# Surrogate-model predictions for possibly hypothetical materials

amorphous Si₂₂.₁Ta₇.₉Sr₃O₆₇ by an ML model of a learned potential => density (d) 3.66 g cm⁻³
Ag5 Pd1 Ta1 in Cmcm by ML-r²SCAN+rVV10 => intraband plasma frequency 3.85 eV
Fm-3m NaH(100) on P-62m Pd2Si(10-10) by ML-r²SCAN+rVV10 (remark: this method failed a lab check) => ideal work of separation 1.27 J/m^2
Be2 C3 W2 in P6₃/mmc, (0001) facet by ML-DFT (r2SCAN) => workfunction 3.53 eV
La4PtN2 in I-4m2 by ML-hybrid DFT (HSE06) => estimated energy gap 0.00 eV
O2 Sb2 Sr5 in Cc by ML-DFT (r2SCAN) => clamped-ion permittivity ε_∞ computed with the r2SCAN functional 6.56
Sr3Ge2Sb4 in Cc by ML-DFT (r2SCAN) => bulk elastic modulus 34.2 GPa
Na3Li2NpO6 in C2/m by ML-PBEsol+U => static k value 13.0